Machine-learning estimates, not calculations

Crystal; Functional; Remark; Result
C-terminated Ti₃AlC(111) (antiperovskite structure) with a RuAl(110) overlayer; estimated r2SCAN+rVV10; this method has passed no lab check, and failed one on pairs that react; reversible work per unit area to separate the interface into two free surfaces 4.58 J/m²
Cmc21 MoP2(010) on P-31m CdAs2O6(10-10); estimated r2SCAN+rVV10; this method failed a lab check: work of separation; work per unit area to separate the interface into two free surfaces 2.03 J/m²
Mo-terminated Mo₂B(001) (CuAl2 structure) with a Nb(110) overlayer; estimated r2SCAN+rVV10; this method has passed no lab check, and failed one on pairs that react; reversible work per unit area to separate the interface into two free surfaces 5.17 J/m²
BaNb₄O₆(001) (P4/mmm) on top of Ta₂B(211) (I4/mcm); estimated r2SCAN+rVV10; -; work per unit area to separate the interface into two free surfaces 2.27 J/m²
P4/mbm Mo3B2(110) on Ia-3 Dy2O3(110); estimated r2SCAN+rVV10; this method failed a lab check: work of separation; work per unit area to separate the interface into two free surfaces 2.29 J/m²
As₂Se₃(010) (P2₁/c) on top of PbBrF(001) (P4/nmm); estimated r2SCAN+rVV10; -; work per unit area to separate the interface into two free surfaces 0.24 J/m²
TaN-terminated Ta₂N(10−11) (ε-Fe2N structure) with a Mg(0001) overlayer; estimated r2SCAN+rVV10; this method has passed no lab check, and failed one on pairs that react; reversible work per unit area to separate the interface into two free surfaces 1.99 J/m²
HfGeO₄(001) (scheelite structure) with a Tl(0001) overlayer; estimated r2SCAN+rVV10; this method failed a lab check: a work of adhesion's change between two substrates; reversible work per unit area to separate the interface into two free surfaces 0.5 J/m²
Im-3m Cs(111) on I4/mmm Pa(110); estimated r2SCAN+rVV10; -; work per unit area to separate the interface into two free surfaces 0.63 J/m²
Mo₂B(101) (I4/mcm) on top of Ca₄As₂O(001) (I4/mmm); estimated r2SCAN+rVV10; this method failed a lab check: work of separation; work per unit area to separate the interface into two free surfaces 1.78 J/m²
P-3m1 Cs2PtC2(11-20) on P-3m1 MgO2H2(0001); estimated r2SCAN+rVV10; -; work per unit area to separate the interface into two free surfaces 0.4 J/m²
GdSb(100) (Fm-3m) on top of CaO(100) (Fm-3m); estimated r2SCAN+rVV10; this method failed a lab check: work of separation; work per unit area to separate the interface into two free surfaces 0.81 J/m²
C2/m MnPS3(001) on I4/mmm PbF4(001); estimated r2SCAN+rVV10; -; work per unit area to separate the interface into two free surfaces 0.37 J/m²
Pt₃Ge(101) (I4/mcm) on top of Fe(110) (Im-3m); estimated r2SCAN+rVV10; -; work per unit area to separate the interface into two free surfaces 4.09 J/m²
Pd₃Sn(110) (Pm-3m) on top of Mo₂B(001) (I4/mcm); estimated r2SCAN+rVV10; -; work per unit area to separate the interface into two free surfaces 4.01 J/m²
ScGe₂(010) (Cmcm) on top of CoB(110) (Pnma); estimated r2SCAN+rVV10; -; work per unit area to separate the interface into two free surfaces 3.46 J/m²